LiGeSe2 [#62], neutral vacancy on the Se sublattice, Se-rich regime
functional: ML-r2SCAN+rVV10
unrelaxed defect formation energy: 2.33 eV

Ag2MgSiS4 [Pmn21], neutral Mg vacancy, Mg-rich
functional: ML-r2SCAN
unrelaxed defect formation energy: 5.12 eV

ScV2Os [#71], neutral vacancy on the vanadium sublattice, V-rich regime
functional: ML-r2SCAN
unrelaxed defect formation energy: 2.85 eV

TaSnP [#12], neutral vacancy on the Ta sublattice, Ta-rich regime
functional: ML-r2SCAN
unrelaxed defect formation energy: 2.70 eV

Zn4B6O12S [#217], neutral vacancy on the O sublattice, O-rich regime
functional: ML-r2SCAN
unrelaxed defect formation energy: 6.3 eV

VCuAl2 [#123], neutral vacancy on the Cu sublattice, Cu-rich regime
functional: ML-r2SCAN
unrelaxed defect formation energy: 1.32 eV

Zr3Ir5Mn2 [#127], neutral vacancy on the Zr sublattice, Zr-rich regime
functional: ML-r2SCAN
unrelaxed defect formation energy: 4.82 eV

Ta3Ge2 [P4/mbm], neutral Ge vacancy, Ge-rich
functional: ML-r2SCAN
unrelaxed defect formation energy: 1.82 eV

GdPt2Si [#62], neutral vacancy on the Pt sublattice, Pt-rich regime
functional: ML-r2SCAN
unrelaxed defect formation energy: 2.38 eV

HfCoP [#62], neutral vacancy on the Hf sublattice, Hf-rich regime
functional: ML-r2SCAN
unrelaxed defect formation energy: 3.83 eV

HfScNi2 [#109], neutral vacancy on the Hf sublattice, Hf-rich regime
functional: ML-r2SCAN
unrelaxed defect formation energy: 3.27 eV

V4Co5As5 [I-4], neutral As vacancy, As-rich
functional: ML-r2SCAN+rVV10
unrelaxed defect formation energy: 5.03 eV

Cs5U2Se4ICl8 [#71], neutral vacancy on the Cs sublattice, Cs-rich regime
functional: ML-r2SCAN+rVV10
unrelaxed defect formation energy: 4.24 eV

CaAl2O4 [P21/m], neutral Al vacancy, Al-rich
functional: ML-r2SCAN
unrelaxed defect formation energy: 14.0 eV

AlSnPt2O8 [Immm], neutral Pt vacancy, Pt-rich
functional: ML-r2SCAN
unrelaxed defect formation energy: 8.2 eV

HfCd2P2 [#164], neutral vacancy on the P sublattice, P-rich regime
functional: ML-r2SCAN
unrelaxed defect formation energy: 2.76 eV